Values estimated by a neural network (not first-principles results)

Compound & Symmetry & Case & Functional & Remark & Result \\
\hline
SrEr2O4 & Cmcm & Sr vacancy hopping, ion charge: 2, path: the easiest & ML-HSE06 on a learned potential's paths & - & activation barrier for hopping 1.2 eV \\
glassy Al38Se54Te8 & - & - & ML-r2SCAN+rVV10 & a learned potential made the glass & dens. 4.0 g cm⁻³ \\
Hf2Ni3Ag & P4mm & - & ML-DFT-r2SCAN & - & estimated band gap 0.0 eV \\
Ca2YbNbO6 & P2_1/c & at a temperature of 300 K & ML-DFT-r2SCAN & - & kL (no isotope scattering) 3 W/(m K) \\
glassy 68.9SnO2–21.9ZnO–9.3In2O3 (mol%) & - & - & ML-r2SCAN+rVV10 & a learned potential made the glass & formation energy E_f -1.7 eV per atom \\
SrSnO3/CaxPb1−xSnO3 (x = 0.5) heterojunction, pseudomorphic on BaSn0.5Ti0.5O3(001) & - & - & an ML model of a dielectric-dependent hybrid with spin–orbit coupling & this method failed a lab check & valence band lineup (SrSnO3 measured from Ca0.5Pb0.5SnO3) -1.3 eV \\
amorphous Ge27As9S29Te35 & - & - & ML-r2SCAN+rVV10 & a learned potential made the glass & dens. 4.4 g cm⁻³ \\
HoSn10Sb2Se10 & R-3m & - & ML-r2SCAN+rVV10 & - & E_f -0.5 eV per atom \\